Rough figures, taken from calculations and perturbed at random.

Approximate r2SCAN+rVV10 with HSE06 band edges barrier height for holes going from SrCaGe to BiVO$_4$ for Pnma SrCaGe(101) on Pbcn BiVO4(001): 3.0 eV.
In approximate r2SCAN+rVV10 with HSE06 band edges, the barrier height for holes going from Ba$_2$ZnO$_3$ to GeTe associated with the monoclinic Ba$_2$ZnO$_3$(010)/rhombohedral GeTe(11-20) interface is about -0.41 eV.
In the approximate r2SCAN+rVV10 with HSE06 band edges description of the orthorhombic InGaN$_2$(010) [wurtzite (10-10)]/orthorhombic SrGd$_2$O$_4$(101) interface (remark: 4f levels left out), the barrier height for holes going from InGaN$_2$ to SrGd$_2$O$_4$ is 1.94 eV.
For Pm-3m RbMnF3(100) on P3121 Te(10-10), the barrier height for holes going from RbMnF$_3$ to Te expected from approximate r2SCAN+rVV10 with HSE06 band edges is about -1.54 eV.
Checked the approximate r2SCAN+rVV10 with HSE06 band edges barrier height for holes going from Pb$_2$O$_3$ to CdZnTe$_2$ for the monoclinic Pb$_2$O$_3$(100)/tetragonal CdZnTe$_2$(100) [zincblende (110)] interface and got about -1.49 eV.
The table lists the approximate r2SCAN+rVV10 with HSE06 band edges barrier height for holes going from CaMg$_2$N$_2$ to SnS for P-3m1 CaMg2N2(0001) on Pnma SnS(100) as -0.51 eV.
Question: For the loellingite FeAs$_2$(010)/hexagonal Si$_3$N$_4$(10-10) interface, what is the barrier height for holes going from FeAs$_2$ to Si$_3$N$_4$ in approximate r2SCAN+rVV10 with HSE06 band edges? Answer: 0.5 eV.
